ML estimates for materials that may not exist.

When NaDyS2O8 (#2) is calculated with ML-r2SCAN, the distance to the next conduction band is 0.11 eV.

We ran ML-r²SCAN+rVV10 on BiNO6Se (#15) and found that its distance to the next conduction band is 0.02 eV.

We ran ML-r²SCAN+rVV10 on PaNa2LiS4 (#10) and found that its distance to the next conduction band is 0.11 eV.

We ran ML-r²SCAN+rVV10 on In6Na3RbFr2Te12 (#2) and found that its distance to the next conduction band is 0.23 eV.

When Ba2Be3Al3As2H13 (Cc) is calculated with ML-r2SCAN, the distance to the next conduction band is 0.20 eV.

We ran ML-r²SCAN+U on Rb2Co2PdO6 (C2/m) and found that its distance to the next conduction band is 0.20 eV.

When BiFe3Lu4Se8O4 (#2) is calculated with ML-r²SCAN+rVV10, the distance to the next conduction band is 0.12 eV.

When Ba3Li2S4 (C2/m) is calculated with ML-r²SCAN+rVV10, the distance to the next conduction band is 0.67 eV.